Surrogate-model predictions

| Compound | Functional | Remark | Work of separation [J/m²] |
|---|---|---|---|
| Ru4Si3(001) grown on Bi2GeO5(110) | estimated r²SCAN+rVV10 | this method failed a lab check: work of separation | 1.84 |
| I4/mcm Cr5B3(001) on Pm-3m ScPd3(110) | estimated r²SCAN+rVV10 | - | 4.19 |
| TaP(101) grown on Cu2ZnSiTe4(001) | estimated r²SCAN+rVV10 | this method failed a lab check: work of separation | 1.27 |
| P63/mcm Ta5N6(0001) on Fd-3m C(111) | estimated r²SCAN+rVV10 | this method failed a lab check: work of separation | 4.41 |
| CoAl(110) on top of LiF(110) | estimated r²SCAN+rVV10 | this method failed a lab check: a work of adhesion's change between two substrates | 0.65 |
| Ti3AlC(111) grown on NbRu(111) | estimated r²SCAN+rVV10 | - | 4.74 |
| Ta3Al2C(110) grown on Na2Se(110) | estimated r²SCAN+rVV10 | this method failed a lab check: work of separation | 1.14 |
| MgAg(111) grown on Ac(111) | estimated r²SCAN+rVV10 | - | 1.95 |
| ZnO(10-10) grown on AgTcO4(001) | estimated r²SCAN+rVV10 | - | 0.72 |
| TiN(001) on OsB2(210) (ruthenium diboride structure) | estimated r²SCAN+rVV10 | this method has passed no lab check, and failed one on pairs that react | 1.72 |
| GaAsO4(01-12) grown on Sr4As2O(001) | estimated r²SCAN+rVV10 | - | 1.15 |
| Ce(001) on top of N-terminated Ta2N(0001) | estimated r²SCAN+rVV10 | this method has passed no lab check, and failed one on pairs that react | 3.63 |